A fitted model's guesses for real and hypothetical materials

| Crystal | Space group | Functional | Energy of fluorine adsorption with the Heyd–Scuseria–Ernzerhof (HSE06) functional [eV] |
|---|---|---|---|
| (001)-oriented BaGa2ZrTe6 surface | P-1 | an ML model of the study of adsorption in HSE06 (starting from r²SCAN's structures) | 0.08 |